Estimated by a model fitted to DFT

{"formula": "Sr(001) on ZrO2(110) (polar orthorhombic hafnia type)", "xc": "ML-r2SCAN+rVV10", "remark": "this method failed a lab check: a work of adhesion's change between two substrates", "work of separation [J/m²]": 1.2}
{"formula": "Pb2ZrTiO6(100) [I4mm] [perovskite (110)] on TmOI(001) [P4/nmm]", "xc": "ML-r2SCAN+rVV10", "work of separation [J/m²]": 0.3}
{"formula": "P-3m1 Ta2C(0001) on F-43m AlP(110)", "xc": "ML-r2SCAN+rVV10", "remark": "this method failed a lab check: work of separation", "work of separation [J/m²]": 3.1}
{"formula": "Fe(110) on LaScO3(010) (orthorhombic perovskite structure)", "xc": "ML-r2SCAN+rVV10", "remark": "this method failed a lab check: a work of adhesion's change between two substrates", "work of separation [J/m²]": 1.7}
{"formula": "Cu(001) on SiC(110) (zinc blende structure)", "xc": "ML-r2SCAN+rVV10", "remark": "this method failed its lab check", "work of separation [J/m²]": 2.9}
{"formula": "LaPb3(110) [Pm-3m] on BaZrN2(001) [P4/nmm]", "xc": "ML-r2SCAN+rVV10", "remark": "this method failed a lab check: work of separation", "work of separation [J/m²]": 0.8}
{"formula": "LiRhO2(10-14) [R-3m] on RbDyS2(0001) [R-3m]", "xc": "ML-r2SCAN+rVV10", "work of separation [J/m²]": 0.3}
{"formula": "PdSi(111) [Pnma] on AuZn(100) [Pm-3m]", "xc": "ML-r2SCAN+rVV10", "work of separation [J/m²]": 2.4}
{"formula": "Cu(100) [Fm-3m] on RbErO2(10-14) [R-3m]", "xc": "ML-r2SCAN+rVV10", "remark": "this method failed a lab check: work of separation", "work of separation [J/m²]": 0.9}
{"formula": "InGaO3(0001) [P6_3/mmc] on Si3N4(11-20) [P6_3/m]", "xc": "ML-r2SCAN+rVV10", "work of separation [J/m²]": 2}
{"formula": "LuMg(111) [Pm-3m] on TiTe2(0001) [P-3m1]", "xc": "ML-r2SCAN+rVV10", "work of separation [J/m²]": 1.7}
{"formula": "SrMg(110) [Pm-3m] on SrNbO3(010) [Pnma]", "xc": "ML-r2SCAN+rVV10", "work of separation [J/m²]": 1.4}
{"formula": "Cu2MgSiSe4(010) [Pmn2_1] on NaCl(100) [Fm-3m]", "xc": "ML-r2SCAN+rVV10", "work of separation [J/m²]": 0.2}
{"formula": "Lu(10-11) [P6_3/mmc] on Re(0001) [P6_3/mmc]", "xc": "ML-r2SCAN+rVV10", "work of separation [J/m²]": 3.9}
{"formula": "InN(10-10) [P6_3mc] on PdSe2(001) [Pbca]", "xc": "ML-r2SCAN+rVV10", "work of separation [J/m²]": 0.8}
{"formula": "TaO2(101) [P4_2/mnm] on NbIr3(110) [Pm-3m]", "xc": "ML-r2SCAN+rVV10", "work of separation [J/m²]": 3.6}
{"formula": "Nb2GaC(0001) [P6_3/mmc] on Cu2ZnSnS4(100) [I-4]", "xc": "ML-r2SCAN+rVV10", "remark": "this method failed a lab check: work of separation", "work of separation [J/m²]": 3.2}
{"formula": "Cu3Sn(001) [Pmmn] on TaB2(0001) [P6/mmm]", "xc": "ML-r2SCAN+rVV10", "work of separation [J/m²]": 3.4}
{"formula": "YCo5(0001) [P6/mmm] on Rb2O(111) [Fm-3m]", "xc": "ML-r2SCAN+rVV10", "remark": "this method failed a lab check: work of separation", "work of separation [J/m²]": 0.7}
{"formula": "V3Si(100) [Pm-3n] on V5Si3(100) [I4/mcm]", "xc": "ML-r2SCAN+rVV10", "work of separation [J/m²]": 5}
{"formula": "Au(110) [Fm-3m] on Zr5Si3(10-11) [P6_3/mcm]", "xc": "ML-r2SCAN+rVV10", "work of separation [J/m²]": 3.6}
{"formula": "NiB(010) [Cmcm] on LiC(101) [Immm]", "xc": "ML-r2SCAN+rVV10", "remark": "this method failed a lab check: work of separation", "work of separation [J/m²]": 0.7}
{"formula": "PtCoO2(0001) [R-3m] on Sn(110) [I4_1/amd]", "xc": "ML-r2SCAN+rVV10", "work of separation [J/m²]": 4}
{"formula": "Ag(111) [Fm-3m] on IrSi(101) [Pnma]", "xc": "ML-r2SCAN+rVV10", "work of separation [J/m²]": 2.3}